Machine-learning estimates, not calculations

* zinc-blende GaSb, complex of a K_Ga substitution and Si in place of one Sb atom: estimated HSE06 binding energy of the neutral pair 0.59 eV
* AlN (space group P63mc), Lu interstitial with charge +3, wurtzite: ML-predicted r2SCAN migration barrier 1.55 eV